Surrogate-model predictions

Calculations on the nearest-neighbour configuration of interstitial Fe and a single Zn atom replacing Si in zinc-blende SiC with surrogate HSE06 yield a complex binding energy with E_F at the valence band's top of 2.25 eV. With ML-estimated HSE06, we obtain for the Cd_Si substitutional defect and Y occupying one Hf site on neighbouring sites in hafnon, HfSiO4 (remark: shallow levels aren't counted) a (-2/-3) level measured from the valence band maximum of 2.29 eV. Calculations on the 1NN complex of the F interstitial with interstitial Co in monoclinic HfO2 with surrogate HSE06 yield a binding energy evaluated at the conduction band's bottom of 0.21 eV. With ML-estimated HSE06, we obtain for the first-neighbour pair formed by substitutional S on the N site and In at a site normally held by Si in β-Si3N4 (space group P63/m) a stabilization energy of the pair in In_Si(-1) + S_N(+1) → In_Si–S_N(0) of 0.9 eV. Calculations on B replacing a Zr atom next to Si replacing an O atom in baddeleyite (ZrO2) with ML-predicted HSE06 (remark: shallow levels aren't counted) yield a (-2/-3) level measured from the valence band maximum of 3.76 eV. Calculations on Na on Ga's site next to Zr on Ga's site in β-Ga2O3 with ML-predicted HSE06 yield a neutral binding energy of 3.72 eV. With ML-estimated HSE06, we obtain for a nearest-neighbor pair of bromine in place of one oxygen atom and a boron atom occupying a beryllium site in wurtzite BeO a binding energy with pair and constituents neutral of 4.31 eV. With estimated HSE06, we obtain for the nearest-neighbour configuration of the N vacancy and a single N vacancy in hexagonal GaN (remark: shallow levels aren't counted) a transition level above valence band (+2/+1) of 2.4 eV. Calculations on a Lu_Ga substitution next to substitutional niobium on the gallium sublattice in zinc-blende GaAs with estimated HSE06 yield a neutral complex dissociation energy of 0.11 eV. Calculations on the nearest-neighbour configuration of Nb on the W sublattice and the Cu_i defect in tungstenite (WS2) (space group P63/mmc) with ML-HSE06 yield a binding energy for all-neutral constituents of 1.89 eV. With ML-HSE06, we obtain for a Ga_N substitution paired with a Zr_Al substitution in wurtzite AlN a binding energy evaluated at mid-gap of 0.67 eV. Calculations on the 1NN complex of interstitial Ni with one Ca atom in place of a host Al atom in α-Al2O3 with surrogate HSE06 yield a binding energy for all-neutral constituents of 4.15 eV. Calculations on the B_In-Se_P pair in ZB InP with ML-HSE06 yield a binding energy (positive if they attract) (between neutral defects) of 0 eV. With surrogate HSE06, we obtain for the Te-on-Ge substitution adjacent to C at a site normally held by Ge in germanium a stabilization energy of the pair in C_Ge(0) + Te_Ge(+2) + 2 e⁻ → C_Ge–Te_Ge(0) of 0.42 eV. With surrogate HSE06, we obtain for a nearest-neighbor pair of interstitial copper and a V_O vacancy in α-quartz SiO2 an energy gain upon v_O(+2) + Cu_i(+2) → v_O–Cu_i(+4) of -2.41 eV. Calculations on mobile interstitial Co with charge +1 in BN (space group F-43m) (zinc-blende) with ML-r2SCAN yield an activation energy for migration of 0.93 eV. With ML-predicted HSE06, we obtain for the nearest-neighbour configuration of the Pd_Ge substitutional defect and a single P atom replacing Ge in zinc-blende SiGe (space group F-43m) (an ordered alloy) (remark: shallow levels aren't counted) a E(+1/0) − E_VBM of 0.34 eV. With ML-estimated HSE06, we obtain for Cd on Zn's site next to F on O's site in InGaZnO4 (space group P2/m) (an ordered alloy) a fixed-charge binding energy (q = +1) of 0.09 eV. Calculations on W substituting for Ge immediately neighbouring a single Si atom replacing Ge in rutile GeO2 with ML-HSE06 (remark: shallow levels aren't counted) yield a thermodynamic charge transition level (+2/+1) from the valence band of 2.65 eV. With surrogate HSE06, we obtain for Lu on Mg's site next to Nb on Mg's site in rock-salt MgO (remark: shallow levels aren't counted) a transition level above valence band (+4/+3) of 2.04 eV. With ML-estimated HSE06, we obtain for a complex of Na on the Si site and Sc substituting for Si in sinoite (Si2N2O) (remark: shallow levels aren't counted) a transition level above valence band (-1/-2) of 1.95 eV. Calculations on the Ru interstitial in the +2 charge state in MoS2 (space group P63/mmc) (bulk 2H) with estimated HSE06 yield an activation energy for migration of 1.34 eV.